AlAs–Ga0.625In0.375P heterointerface on Al0.5625Ga0.4375As(001) | ML-HSE06 + spin-orbit coupling (remark: this method failed a lab check) | valence band offset of AlAs with respect to In0.375Ga0.625P -0.14 eV
Ga0.875In0.125As–Ge0.6875Si0.3125 heterointerface on GaAs(001) | ML-HSE06 + spin-orbit coupling (remark: this method failed a lab check) | valence band offset of In0.125Ga0.875As with respect to Si0.3125Ge0.6875 -0.26 eV
Ga0.8125In0.1875P–GaAs heterointerface on GaAs(001) | ML-HSE06 + spin-orbit coupling (remark: this method failed a lab check) | valence band offset of In0.1875Ga0.8125P with respect to GaAs -0.35 eV
InAs–In0.375Al0.5Ga0.125As0.5Sb0.5 heterointerface on InAs(001) | ML-HSE06 + spin-orbit coupling (remark: this method failed a lab check) | valence band offset of InAs with respect to In0.375Al0.5Ga0.125As0.5Sb0.5 -0.15 eV
Ge0.03125Si0.96875–Zn0.625Hg0.375S heterointerface on GaAs(001) | ML-HSE06 + spin-orbit coupling (remark: this method failed a lab check) | valence band offset of Si0.96875Ge0.03125 with respect to Hg0.375Zn0.625S 0.90 eV
Ga0.375Al0.625As–GaAs heterointerface on AlAs(110) | ML-HSE06 + spin-orbit coupling (remark: this method failed a lab check) | valence band offset of Al0.625Ga0.375As with respect to GaAs -0.37 eV
In0.375Ga0.625As/In0.5625Al0.4375As on InP(110) | ML-HSE06 + spin-orbit coupling (remark: this method failed a lab check) | valence band offset of In0.375Ga0.625As with respect to In0.5625Al0.4375As 0.26 eV
Si0.0625Ge0.84375Sn0.09375–Si heterointerface on Si(001) | ML-HSE06 + spin-orbit coupling (remark: this method failed a lab check) | valence band offset of Si0.0625Ge0.84375Sn0.09375 with respect to Si 1.19 eV
GaAs0.1875P0.8125/AlAs0.5625P0.4375 on GaP(001) | ML-HSE06 + spin-orbit coupling (remark: this method failed a lab check) | valence band offset of GaAs0.1875P0.8125 with respect to AlAs0.5625P0.4375 0.31 eV
Al0.75In0.25P–Al0.625Ga0.375As0.5625P0.4375 heterointerface on GaAs(001) | ML-HSE06 + spin-orbit coupling (remark: this method failed a lab check) | valence band offset of In0.25Al0.75P with respect to Al0.625Ga0.375As0.5625P0.4375 -0.35 eV
GaSb0.25P0.75–AlP0.3125As0.6875 heterointerface on GaAs(001) | ML-HSE06 + spin-orbit coupling (remark: this method failed a lab check) | valence band offset of GaP0.75Sb0.25 with respect to AlAs0.6875P0.3125 0.77 eV
In0.625Ga0.375As/Si0.375Ge0.625 on Ge(110) | ML-HSE06 + spin-orbit coupling (remark: this method failed a lab check) | valence band offset of In0.625Ga0.375As with respect to Si0.375Ge0.625 -0.01 eV
GaAs–GaP0.5As0.5 heterointerface on AlP0.625Sb0.375(001) | ML-HSE06 + spin-orbit coupling (remark: this method failed a lab check) | valence band offset of GaAs with respect to GaAs0.5P0.5 0.11 eV
Ga0.4375Al0.5625As–In0.9375Al0.0625As0.5P0.5 heterointerface on InP(001) | ML-HSE06 + spin-orbit coupling (remark: this method failed a lab check) | valence band offset of Al0.5625Ga0.4375As with respect to In0.9375Al0.0625As0.5P0.5 0.05 eV
Al0.5Ga0.5As0.125P0.875/In0.1875Al0.25Ga0.5625P on GaP0.9375Sb0.0625(001) | ML-HSE06 + spin-orbit coupling (remark: this method failed a lab check) | valence band offset of Al0.5Ga0.5As0.125P0.875 with respect to In0.1875Al0.25Ga0.5625P -0.11 eV
Ga0.25Al0.75P–Ga0.625Al0.375P heterointerface on AlAs0.5P0.5(001) | ML-HSE06 + spin-orbit coupling (remark: this method failed a lab check) | valence band offset of Al0.75Ga0.25P with respect to Al0.375Ga0.625P -0.23 eV
Si0.75Ge0.25/Al0.75Ga0.25As on GaP(001) | ML-HSE06 + spin-orbit coupling (remark: this method failed a lab check) | valence band offset of Si0.75Ge0.25 with respect to Al0.75Ga0.25As 0.24 eV
InAs0.75P0.25/InAs on GaAs0.125Sb0.875(001) | ML-HSE06 + spin-orbit coupling (remark: this method failed a lab check) | valence band offset of InAs0.75P0.25 with respect to InAs -0.09 eV
Si0.125Ge0.875/Si0.75Ge0.25 on Si0.875Sn0.125(001) | ML-HSE06 + spin-orbit coupling (remark: this method failed a lab check) | valence band offset of Si0.125Ge0.875 with respect to Si0.75Ge0.25 0.48 eV
AlAs/Al0.1875Ga0.8125P on Ge(110) | ML-HSE06 + spin-orbit coupling (remark: this method failed a lab check) | valence band offset of AlAs with respect to Al0.1875Ga0.8125P -0.12 eV
InP0.0625As0.9375–Ga0.0625Al0.9375As heterointerface on GaAs0.0625Sb0.9375(001) | ML-HSE06 + spin-orbit coupling (remark: this method failed a lab check) | valence band offset of InAs0.9375P0.0625 with respect to Al0.9375Ga0.0625As 0.15 eV
Ga0.6875In0.3125P–Ge0.21875Si0.78125 heterointerface on In0.4375Al0.5625P(001) | ML-HSE06 + spin-orbit coupling (remark: this method failed a lab check) | valence band offset of In0.3125Ga0.6875P with respect to Si0.78125Ge0.21875 -0.38 eV
GaP0.0625As0.9375–In0.375Ga0.625As0.9375P0.0625 heterointerface on GaAs(001) | ML-HSE06 + spin-orbit coupling (remark: this method failed a lab check) | valence band offset of GaAs0.9375P0.0625 with respect to In0.375Ga0.625As0.9375P0.0625 -0.15 eV
Al0.5625Ga0.4375As/GaAs0.75Sb0.25 on InP(001) | ML-HSE06 + spin-orbit coupling (remark: this method failed a lab check) | valence band offset of Al0.5625Ga0.4375As with respect to GaAs0.75Sb0.25 -0.46 eV